Surrogate-model predictions for real and hypothetical materials (not simulated directly):

We ran ML-r²SCAN on Ca3Mg10Ga25Ir (P3m1, #156) and found that its smallest principal Drude plasma energy ħω_p is 3.14 eV.